Estimates from a network trained on simulations for real and hypothetical materials (not simulated directly)

ML-HSE06 + spin-orbit coupling run on interface of In0.125Ga0.875As0.6875P0.3125 with GaP on GaAs(001) (remark: this method failed a lab check) finished: valence-band edge of In0.125Ga0.875As0.6875P0.3125 above that of GaP = 0.18 eV
ML-HSE06 + spin-orbit coupling run on interface of InGaAs (In content 12.5%) with InAlAs (In content 37.5%) on In0.125Ga0.875As(001) (remark: this method failed a lab check) finished: valence-band edge of In0.125Ga0.875As above that of In0.375Al0.625As = 0.25 eV
ML-HSE06 + spin-orbit coupling run on interface of Al0.25Ga0.75Sb0.875P0.125 with AlAs on In0.25Ga0.75As(110) (remark: this method failed a lab check) finished: valence-band edge of Al0.25Ga0.75Sb0.875P0.125 above that of AlAs = 1.34 eV
ML-HSE06 + spin-orbit coupling run on interface of AlSb with Al0.75Ga0.25As0.4375Sb0.5625 on InP(001) (remark: this method failed a lab check) finished: valence-band edge of AlSb above that of Al0.75Ga0.25As0.4375Sb0.5625 = 0.31 eV